# Predictions of a model fitted to DFT

Task: estimate the ML-r2SCAN, quasi-harmonic to first order result for orthorhombic Ag13FeGa4 (space group Immm).
Answer: mean linear thermal expansion at 300 K by r2SCAN 21.1 10⁻⁶/K

Task: estimate the ML-HSE06 + spin-orbit coupling result for the interface of CdS1−xTex (x = 0.25) with InxAl1−xAs (x = 0.375) on a (001) In0.25Ga0.75As substrate (remark: this method failed a lab check).
Answer: hole barrier from the first layer into the second -0.34 eV

Q: What does ML-hybrid DFT (HSE06) give for LiMg2Be8AlN8 (space group P312)?
A: The estimated band gap is 5.25 eV.

Task: estimate the ML-DFT (r2SCAN) result for Cu in Au at 650 K.
Answer: free energy of segregation to grain boundaries -0.15 eV

Task: estimate the ML-DFT (r2SCAN) result for monoclinic Cu2Pd2V (space group P21).
Answer: shear modulus 58 GPa

Task: estimate the ML-r2SCAN+rVV10 result for monoclinic AlH4NNa4 (space group P21).
Answer: hole mass 7.6 m_e

Task: estimate the ML-DFT (r2SCAN) result for non-crystalline Ga–Se–S (34 at.% Ga, 57 at.% Se and 9 at.% S) (remark: a learned potential made the glass).
Answer: static dielectric constant 11.0

Task: estimate the ML-r2SCAN+rVV10 result for tetragonal Ge3O12Pb4Ti (space group I4mm).
Answer: mean electron mass 0.47 m_e

Q: What does ML-HSE06 + spin-orbit coupling give for Hg0.0625Cd0.1875Mg0.75Se/GaSb on AlAs0.3125Sb0.6875(001) (remark: this method failed a lab check)?
A: The hole barrier from the first layer into the second is -2.09 eV.

Task: estimate the ML-r2SCAN+rVV10 result for Zr2AtCl5 (space group Amm2).
Answer: mean electron mass 1.62 m_e

Q: What does ML-hybrid DFT (HSE06) give for Sb on Ca's site in CaRbSbTe3 (space group P21/m) (remark: further charges may be stable)?
A: The transition level above valence band (+1/0) is 0.99 eV.

Q: What does ML-DFT (r2SCAN) give for Ba3Dy2ZrAuN3O (space group Pm)?
A: The bulk modulus is 68 GPa.